compound  space group  system  functional  remark  result
amorphous (Ti0.69Hf0.27Zr0.04)O2  -  -  ML-r²SCAN  a learned potential made the glass  ε_s 26.7
FrCeTe2  R-3m, no. 166  -  ML-r2SCAN+rVV10  -  ΔH_f -1.64 eV per atom
amorphous SiO2/HfO2 with a mixed-oxide dipole layer (50% Ba, 50% Sc, 10.9×10¹⁴ cations/cm²)  -  -  ML-r²SCAN  a learned potential made the glass; this method failed a lab check; the HfO2 is largely crystalline  ΔV_T -0.869 V
Bi2Se3  R-3m  Bi migration by the vacancy mechanism, charge: 3, path: the easiest  ML-HSE06 on a learned potential's paths  -  migration energy ΔE_m 1.25 eV
Ti2Sn  Pnma, no. 62  -  ML-r²SCAN  -  α_V/3 at 300 K 10.0 ppm/°C
Bi3AsSe3  P213, no. 198  temperature: 300  ML-r2SCAN+rVV10  -  lattice contribution to the thermal conductivity at 300 K (directional average, single isotope per element, r2SCAN + BTE) 0.80 W/m·K
Na2SiSe3  Cmc21  -  ML-r²SCAN  -  shear modulus 9.8 GPa
In0.375Al0.625N/indium phosphide, coherently strained to (0001)-oriented In0.375Al0.625N  -  -  ML-HSE06 + spin-orbit coupling  this method failed a lab check  valence-band edge of the first layer above that of the second layer -0.50 eV
palladium diarsenide contact to 6H-SiC(0001)  -  -  ML-r2SCAN with HSE06 band edges  this method failed a lab check  n-type Schottky barrier 0.98 eV
Y2SSi (1 0 1)  Pnma, no. 62  -  ML-r²SCAN  -  E_vac − E_F 2.98 eV
Fe2In3GaO9  Cmcm  -  ML-r2SCAN+U  -  shear modulus 77 GPa
PdSn contact to 4H-SiC(0001)  -  -  ML-r²SCAN  -  areal energy density of the interface 1.68 J/m2
Sc3Ga5O12  Ia-3d, no. 230  -  ML-r2SCANh  without LO-TO splitting  ω_max(Γ) 794 cm-1
Bi2GeTe4(0001) on a molybdenum diselenide (0001) substrate, lattice match 2  -  -  ML-r2SCAN+rVV10 with HSE06 band edges  -  valence-band edge of the film above that of the substrate 0.16 eV
Sr3AlSb3  Cmce  Ba on Al's site  ML-r2SCAN+rVV10 with HSE06 band edges  further charges may be stable  transition level ε(−1/0) measured from the VBM 0.18 eV
La2Co5B4  Fmmm, no. 69  -  ML-r²SCAN  -  ΔH_f -0.34 eV per atom